{"compound": "a-Ni–Ti–B (57 at.% Ni, 20 at.% Ti and 23 at.% B)", "method": "ML-r2SCAN", "remark": "a learned potential made the glass", "formation energy [eV/atom]": -0.3}
{"compound": "non-crystalline ZrLaAlTiOx (Zr:La:Al:Ti = 45:22:16:17)", "method": "ML-r²SCAN+rVV10", "remark": "a learned potential made the glass", "formation energy [eV/atom]": -3.6}
{"compound": "amorphous Si48Al38K14 oxide", "method": "ML-r²SCAN+rVV10", "remark": "a learned potential made the glass", "formation energy [eV/atom]": -3.0}
{"compound": "a-Ti–Hf–B (89 at.% Ti, 3 at.% Hf and 8 at.% B)", "method": "ML-r2SCAN", "remark": "a learned potential made the glass", "formation energy [eV/atom]": 0.0}